Within ML-HSE, Dy6ErS8 (space group Fm-3m) (remark: 4f levels left out) is found to have an estimated energy gap of 0.00 eV.

Within ML-QSGW, CdHg2SSe2 (space group Cmc21) is found to have an estimated energy gap of 0.92 eV.

BPd2Sn (space group Pbcm) was studied in ML-HSE, where its estimated energy gap equals 0.00 eV.

B2NiO6Sn (space group R-3) was studied in ML-HSE, where its estimated energy gap equals 5.21 eV.

B7Ca8Cl11O2S4 (space group C2) was studied in ML-HSE, where its estimated energy gap equals 3.83 eV.

Within ML-HSE, PaOsMoO (space group P4/nmm) is found to have an estimated energy gap of 0.00 eV.

P2Sr (space group R3m) was studied in ML-GW (G0W0 from r²SCAN), where its estimated energy gap equals 1.25 eV.

Ge3O16Ti3Zn4 (space group P-1) was studied in ML-HSE, where its estimated energy gap equals 4.42 eV.

AlBa2Pd2S9Sc (space group Cmc21) was studied in ML-HSE, where its estimated energy gap equals 1.51 eV.

Within ML-HSE, MgO10P2Ti2 (space group Fdd2) is found to have an estimated energy gap of 4.75 eV.

Ra2CaAsO6 (space group Fm-3m) was studied in ML-HSE, where its estimated energy gap equals 0.00 eV.

ordered GeSe0.5S1.5 (space group C2) was studied in ML-HSE, where its estimated energy gap equals 2.93 eV.

Within ML-HSE, S5TcY2 (space group I4/m) is found to have an estimated energy gap of 1.11 eV.

Within ML-QSGW, As2MgO6 (space group P-31m) is found to have an estimated energy gap of 7.95 eV.

Within ML-HSE, Ga2HfO5 (space group P-1) is found to have an estimated energy gap of 5.10 eV.

O14Ti11 (space group P-1) was studied in ML-HSE, where its estimated energy gap equals 0.53 eV.